Within ML-r2SCAN+rVV10 with HSE06 band edges, monolayer BiOCl on ZrSiTe (remark: this method failed a lab check) is found to have an electron Schottky barrier of 0.21 eV. PdSe$_2$ monolayer in contact with Sc(0001) was studied in ML-r2SCAN+rVV10 with HSE06 band edges (remark: this method failed a lab check), where its electron Schottky barrier equals 1.14 eV. WSe$_2$ monolayer in contact with Re(0001) was studied in ML-r2SCAN+rVV10 with HSE06 band edges (remark: this method failed a lab check), where its electron Schottky barrier equals 0.68 eV. Within ML-r2SCAN+rVV10 with HSE06 band edges, monolayer arsenene on W(110) (remark: this method failed a lab check) is found to have an electron Schottky barrier of 0.88 eV. Within ML-r2SCAN+rVV10 with HSE06 band edges, MoSSe monolayer (S side down) in contact with Au(110) (remark: this method failed a lab check) is found to have an electron Schottky barrier of 0.38 eV. PtTe$_2$ monolayer in contact with RhTe$_2$ was studied in ML-r2SCAN+rVV10 with HSE06 band edges (remark: this method failed a lab check), where its electron Schottky barrier equals 0.74 eV. Within ML-r2SCAN+rVV10 with HSE06 band edges, SnSe$_2$ monolayer in contact with Sb(01$\bar{1}$2) (remark: this method failed a lab check) is found to have an electron Schottky barrier of 0.13 eV. monolayer PtSe2 on RuAl(110) was studied in ML-r2SCAN+rVV10 with HSE06 band edges (remark: this method failed a lab check), where its electron Schottky barrier equals 1.11 eV. Within ML-r2SCAN+rVV10 with HSE06 band edges, ZrS$_3$ monolayer in contact with Ir(110) (remark: this method failed a lab check) is found to have an electron Schottky barrier of 0.31 eV. PdSe$_2$ monolayer in contact with Sb(0001) was studied in ML-r2SCAN+rVV10 with HSE06 band edges (remark: this method failed a lab check), where its electron Schottky barrier equals 0.77 eV. Within ML-r2SCAN+rVV10 with HSE06 band edges, monolayer MoTe2 on Sb(01-12) (remark: this method failed a lab check) is found to have an electron Schottky barrier of 0.53 eV. Within ML-r2SCAN+rVV10 with HSE06 band edges, monolayer PdS2 on Cu(111) (remark: this method failed a lab check) is found to have an electron Schottky barrier of 0.58 eV.